interface of CaSnO₃ with BaₓSr₁₋ₓTiO₃ (x = 0.5) grown on NaSbO₃(001) | an ML model of a dielectric-dependent hybrid with spin–orbit coupling (remark: this method failed a lab check) | valence band lineup (CaSnO₃ measured from Ba₀.₅Sr₀.₅TiO₃) -1.13 eV
β-Al0.5In0.5GaO3/β-Al0.5In0.25Ga1.25O3 on β-Al0.25Ga1.75O3(001) | an ML model of a dielectric-dependent hybrid with spin–orbit coupling (remark: this method failed a lab check) | valence band lineup (β-Al₀.₅In₀.₅GaO₃ measured from β-Al₀.₅In₀.₂₅Ga₁.₂₅O₃) 0.17 eV
interface of YInO₃ with LaGaO₃ grown on KNbO₃(001) | an ML model of a dielectric-dependent hybrid with spin–orbit coupling (remark: this method failed a lab check) | valence band lineup (YInO₃ measured from LaGaO₃) 0.13 eV
AgNbO3/Sr0.5Pb0.5Sn0.75Ge0.25O3 on AgNbO3(001) | an ML model of a dielectric-dependent hybrid with spin–orbit coupling (remark: this method failed a lab check) | valence band lineup (AgNbO₃ measured from Sr₀.₅Pb₀.₅Sn₀.₇₅Ge₀.₂₅O₃) 0.13 eV
β-Al0.75In0.5Ga0.75O3/β-Al0.75Ga1.25O3 on β-Al0.5Ga1.5O3(001) | an ML model of a dielectric-dependent hybrid with spin–orbit coupling (remark: this method failed a lab check) | valence band lineup (β-Al₀.₇₅In₀.₅Ga₀.₇₅O₃ measured from β-Al₀.₇₅Ga₁.₂₅O₃) 0.25 eV
β-In0.25Ga1.75O3/β-AlGaO3 on β-Al0.5Ga1.5O3(001) | an ML model of a dielectric-dependent hybrid with spin–orbit coupling (remark: this method failed a lab check) | valence band lineup (β-In₀.₂₅Ga₁.₇₅O₃ measured from β-AlGaO₃) 0.15 eV
interface of LaLuO₃ with SrSnO₃ grown on SrZr₀.₂₅Hf₀.₇₅O₃(001) | an ML model of a dielectric-dependent hybrid with spin–orbit coupling (remark: this method failed a lab check) | valence band lineup (LaLuO₃ measured from SrSnO₃) 0.98 eV
interface of KₓAg₁₋ₓTaO₃ (x = 0.5) with AgTaO₃ grown on LaAl₀.₇₅Sc₀.₂₅O₃(001) | an ML model of a dielectric-dependent hybrid with spin–orbit coupling (remark: this method failed a lab check) | valence band lineup (K₀.₅Ag₀.₅TaO₃ measured from AgTaO₃) -0.35 eV